Output of a DFT surrogate for materials that may not exist (not calculations):

With ML-RPBE, we obtain for the (10-10) face of Mn2Ni3Si3 [P63/mmc] an energy of nitrogen adsorption with the revised Perdew–Burke–Ernzerhof (RPBE) functional of -0.19 eV.
Calculations on the (0001) face of ZrNi2Si6 [P6222] with ML-r²SCAN yield a r²SCAN adsorption energy of CO of -1.29 eV.
Calculations on the (201) face of MgSnP14 [Pnma] with an ML model of the study of adsorption in HSE06+D4 (starting from r2SCAN's structures) yield a HSE06-D4 Ead of S of 0.01 eV.
With ML-r²SCAN, we obtain for the (1-10) face of LaCr4Ga2C11 [P1] a r²SCAN adsorption energy of CH3 of -0.06 eV.
With ML-r²SCAN, we obtain for the (110) face of MnFe3 [Pm-3m] a r²SCAN adsorption energy of CH3 of 0.12 eV.
With ML-r²SCAN, we obtain for the (100) face of H4N [Pm-3m] an E_ads(N) from r2SCAN of 2.46 eV.
With an ML model of the study of adsorption in HSE06+D4 (starting from r2SCAN's structures), we obtain for the (101) surface of SnGeS2 [Pm] a HSE06-D4 Ead of S of 0.37 eV.
With ML-RPBE, we obtain for the (010) face of MgZrAg6Pd6 [Pmn21] an E_ads of OH (RPBE) of 0.20 eV.
Calculations on the (010) face of Zr3TiC4 [Cmmm] with ML-RPBE yield an energy of nitrogen adsorption with the revised Perdew–Burke–Ernzerhof (RPBE) functional of -0.42 eV.
With ML-r²SCAN, we obtain for the (01-12) face of Gd4HfN5 [P-3m1] an E_ads(N) from r2SCAN of -0.24 eV.
With an ML model of the study of adsorption in HSE06 (starting from r2SCAN's structures), we obtain for the (20-1) face of BaMnSe3 [P21/m] a HSE06 adsorption energy of OH of 0.65 eV.
With ML-BEEF-vdW, on RPBE's structures, we obtain for the (10-10) face of MAX-phase Ti2GaN an E_ads(O) from BEEF-vdW of -1.91 eV.
Calculations on the (111) face of CrCoAl2 [P4/mmm] with ML-RPBE yield an energy of nitrogen adsorption with the revised Perdew–Burke–Ernzerhof (RPBE) functional of -0.73 eV.
With ML-RPBE, we obtain for the (111) surface of HfMgSi2 [P4/mmm] an energy of hydrogen adsorption with the revised Perdew–Burke–Ernzerhof (RPBE) functional of -0.10 eV.
Calculations on the (112) face of Ca2La3ZnNi12 [Pmmm] with ML-RPBE yield an energy of hydrogen adsorption with the revised Perdew–Burke–Ernzerhof (RPBE) functional of -0.74 eV.
With an ML model of the study of adsorption in HSE06 (starting from r2SCAN's structures), we obtain for the (210) face of TaOsLa [Pnma] an energy of hydrogen adsorption with the Heyd–Scuseria–Ernzerhof (HSE06) functional of -0.94 eV.
Calculations on the (111) face of HfRh12Zn3 [Im-3m] with an ML model of the study of adsorption in HSE06+D4 (starting from r2SCAN+rVV10's structures) yield an E_ads of CO (HSE06+D4) of -2.46 eV.
With ML-RPBE, we obtain for the (011) face of In3PS2 [Immm] an energy of oxygen adsorption with the revised Perdew–Burke–Ernzerhof (RPBE) functional of 0.61 eV.
With an ML model of the study of adsorption in HSE06+D4 (starting from r2SCAN's structures), we obtain for the (110) face of vasilite (Pd16S7) a HSE06-D4 Ead of H of -0.62 eV.
Calculations on the (10-17) face of TlIn2Th6Al14Te2 [R3m] with an ML model of the study of adsorption in HSE06 (starting from r2SCAN's structures) yield a HSE06 adsorption energy of OH of -1.55 eV.
Calculations on the (010) face of C10H10Br2O6 [Cc] with ML-r²SCAN yield an E_ads(S) from r2SCAN of 0.53 eV.
With ML-RPBE, we obtain for the (110) face of Ta2Co [I4/mcm] an E_ads of CO (RPBE) of -2.33 eV.
Calculations on the (001) face of KEr5Ni5Te2S4 [P4mm] with an ML model of the study of adsorption in HSE06+D4 (starting from r2SCAN's structures) yield an E_ads of CO (HSE06+D4) of -0.37 eV.
Calculations on the (11-20) surface of IrNi2Ga3 [P-3m1] with ML-RPBE yield an energy of oxygen adsorption with the revised Perdew–Burke–Ernzerhof (RPBE) functional of 0.67 eV.